Surrogate-model predictions

Calculations on Sr at a site normally held by Si and the Ga-on-Si substitution side by side in α-quartz SiO2 in P3221 with ML-predicted HSE06 yield a complex binding energy for total charge 0 of 1.95 eV.
With ML-estimated HSE06, we obtain for Ta on Ga's site next to interstitial O in β-Ga2O3 in C2/m (remark: shallow levels aren't counted) a +2/0 level, VBM-referenced of 2.03 eV.
With estimated HSE06, we obtain for B on Hf's site next to W on Hf's site in baddeleyite-type HfO2 a complex binding energy, B_Hf(-1) + W_Hf(+2) → B_Hf–W_Hf(+1) of 1.11 eV.
With estimated HSE06, we obtain for the Nb_Ga-Nb_Ga pair in alpha-GaN (remark: shallow levels aren't counted) a +4/+3 charge-state transition energy above the VBM of 1.09 eV.
With ML-HSE06, we obtain for Ru on C's site next to Si on C's site in 4H-SiC a binding energy of the pair in charge state +2 of 0.35 eV.
With surrogate HSE06, we obtain for Ag on Zr's site next to a vacancy of Zr in monoclinic ZrO2 (remark: shallow levels aren't counted) a position of the -4/-5 level above the VBM of 2.49 eV.
With ML-HSE06, we obtain for substitutional gallium on the nitrogen sublattice paired with an antimony atom occupying a boron site in bulk hexagonal BN an association energy for Ga_N(+1) + Sb_B(+2) → Ga_N–Sb_B(+3) of 0.97 eV.
Calculations on selenium substituting for oxygen paired with zinc at a germanium site in rutile GeO2 in P42/mnm with estimated HSE06 yield a binding energy of the neutral pair of 2.19 eV.
Calculations on Br on O's site next to interstitial vanadium (V, which isn't a vacancy) in wurtzite ZnO in P63mc with surrogate HSE yield an E_bind for neutral pair from neutral constituents (positive means attraction) of -0.54 eV.
Calculations on N migration by the interstitial mechanism in GaP in F-43m (zinc-blende, charge -1) with estimated r2SCAN yield a long-range migration barrier of 1.47 eV.
With ML-predicted HSE06, we obtain for the Sr_Hf substitutional defect with Ge substituting for Zr as its nearest neighbour in Hf0.5Zr0.5O2 in hafnia's polar orthorhombic form, with Hf and Zr in alternate (001) planes a fixed-charge binding energy (q = -4) of -0.27 eV.
With surrogate HSE06, we obtain for one B atom in place of a host Mg atom paired with a single Cd atom replacing Mg at nearest-neighbour distance in MgO in Fm-3m (remark: shallow levels aren't counted) a transition level above valence band (+1/0) of 5.41 eV.
With estimated HSE06, we obtain for substitutional Sr on the Si site next to the Ga-on-Si substitution in diamond cubic Si in Fd-3m a binding energy (positive if they attract) (Ga_Si(-1) + Sr_Si(0) → Ga_Si–Sr_Si(-1)) of 0.85 eV.
With ML-r2SCAN, we obtain for N_i^+5 in bixbyite In2O3 a migration barrier of 1.59 eV.
With surrogate HSE06, we obtain for a vacancy of O next to interstitial vanadium (V, which isn't a vacancy) in α-Al2O3 in R-3c a binding energy (positive if they attract) (v_O(+2) + vanadium_i(+3) → v_O–vanadium_i(+5)) of -1.78 eV.
Calculations on the nearest-neighbour configuration of Ta at a site normally held by Ga and one I atom in place of a host As atom in zinc-blende GaAs with ML-estimated HSE06 yield a binding energy evaluated at the valence band's top of -1.07 eV.